Neural-network predictions for possibly hypothetical materials (not calculations):

Compound, Space group, Method, Remark, Highest optical phonon frequency at Γ [1/cm]
HfInAgS3, Cmcm, ML-DFT (r2SCAN), without LO-TO splitting, 333